Values estimated by a neural network for materials that may not exist (not calculations)

1. WMg3O6 [R-3], substitutional C impurity at the O site: ML-r2SCAN with HSE06 band edges (remark: further charges may be stable) transition level above valence band (+1/0) 3.37 eV
2. ZnxCd1−xSe (x = 0.3125)/Zn0.9375Mg0.0625Se0.25Te0.75 heterojunction (substrate: InAs0.75P0.25(110)): ML-HSE06+SOC (remark: this method failed a lab check) electron barrier from the first layer into the second 0.95 eV